Estimated by a model fitted to DFT

At the estimated r²SCAN+rVV10 level, Pbcn Mo2C(010) on Pm-3m FeRh(110) shows an ideal work of separation of 4.02 J/m^2.
According to estimated r²SCAN+rVV10, LaOBr (001) with a Mo (110) overlayer (remark: this method failed a lab check: a work of adhesion's change between two substrates) has an ideal work of separation of 0.61 J/m^2.
At the estimated r²SCAN+rVV10 level, tetragonal Ba$_{4}$As$_{2}$O (001) with an orthorhombic RuAl$_{2}$ (101) overlayer shows an ideal work of separation of 1.02 J/m^2.
According to estimated r²SCAN+rVV10, cubic NaCl (110) with a cubic NiAl (110) overlayer (remark: this method failed a lab check: work of separation) has an ideal work of separation of 0.38 J/m^2.